# Output of a DFT surrogate for known or invented materials (not simulated directly)

Calculations on Sc4Sn2Te5As2 (space group C2/m) with ML-r²SCAN yield a ρλ along the most favorable axis of 178 ×10⁻¹⁶ Ω m².